All values below are estimates from a machine-learned model of what the named method would give, not calculations or measurements. Some random noise has been added.

The surrogate HSE06 data give the pairwise binding energy for a single B interstitial directly beside substitutional Cu on the Zr site in Hf0.5Zr0.5O2 in hafnia's polar orthorhombic form, with Hf and Zr in alternate (001) planes (remark: all defects neutral) as about 6.60 eV.
We consider Ba substituting for Al and a single Ag atom replacing Al on neighbouring sites in AlAs (F-43m) (remark: all defects neutral), for which the surrogate HSE06 binding energy is about 0.8 eV.
As for the Mo_i defect and the Ru_i defect on neighbouring sites in Ge, the complex binding energy (sum of the two neutral formation energies minus that of the neutral pair) with surrogate HSE06 comes out at about 1.8 eV.
If surrogate r2SCAN is used for P at a site normally held by Si located at the SiGe(001)/Sn boundary (remark: an idealized interface), the resulting interfacial dopant segregation energy is -0.7 eV.
Surrogate HSE06 neutral binding energy (referenced to the two isolated neutral defects, positive if pairing is favoured) for substitutional Na on the Be site with a single Nb interstitial as its nearest neighbour in wurtzite BeO: 8.7 eV.
System: W at an interstitial site located at the Si(110)/Ca5Ge3 boundary (remark: an idealized interface); functional: surrogate r2SCAN; segregation energy per atom (most stable interface position minus a position inside the semiconductor): -1.5 eV.
For an overlayer of Al(111) on N-ended Ti3AlN(001) (antiperovskite structure) with C at an areal density of 11.9 nm^-2 at the buried interface (remark: this method has passed no lab check, and failed one on pairs that react), the relaxed work of separation (cost per unit area of detaching the film, with the impurity on the more favourable face) expected from surrogate r2SCAN+rVV10 is 1.6 J/m2.
This section concerns a film of Nb(110) on anti-CdI2-type Ta2C(01-11) with Cr at a dose of 6.9e14 cm^-2 at the interface (remark: not checked against measurements), whose relaxed separation work (lower of the values for leaving the impurity on the film or on the substrate) in surrogate r2SCAN is 4.2 J/m².
With the surrogate r2SCAN functional, the work of adhesion (energy per area to part the interface into relaxed surfaces, leaving the impurity where the energy is lower) for the Ru(0001)/V-ended VB2(0001) (aluminium diboride structure) interface with H at 3.7 atoms per nm² (remark: not checked against measurements) works out to 4.6 J/m2.
The surrogate HSE06 functional places the pairwise binding energy for an interstitial Ru atom paired with interstitial Ag at nearest-neighbour distance in GaAs (remark: all defects neutral) at 0.6 eV.
Surrogate HSE06 puts the interstitial trapping energy (energy before capture minus energy after, neutral charge states throughout) for an interstitial C atom trapped by a cluster of two Sn substituted next to a vacancy in germanium at about 4.19 eV.
